All results below come from a machine-learned surrogate that estimates what the named method would give; none is a calculation or measurement. Some random noise has been added.

Within surrogate r2SCAN, the best-site segregation energy for an interface between Sr and Si(001) containing the Li_i defect (remark: an idealized interface) comes to -0.7 eV.
Next is substitutional S on the Si site in the interfacial region of MgPd (relaxed from COD 1538006)/Si(111) (remark: an idealized interface), where surrogate r2SCAN puts the bulk-to-interface segregation energy at -1.6 eV.
In the case of the FeB4 (relaxed from COD 1512396)/Si(110) interface with Sc at an interstitial site (remark: an idealized interface), the interfacial segregation energy (energy at the preferred interface site, taking the semiconductor interior as zero) from surrogate r2SCAN is -1.7 eV.
Surrogate r2SCAN predicts the interfacial segregation energy for Bi at a site normally held by Ge at the buried interface of GdSi-covered Ge(110) (remark: an idealized interface) to be about -2.37 eV.
Surrogate r2SCAN puts the minimum segregation energy (interface minus semiconductor interior, at the most favourable site) for In substituting for Si placed at the amorphous SiO1.22N0.52-on-Si(001) interface (remark: an idealized interface; a learned potential made the glass) at about -0.44 eV.
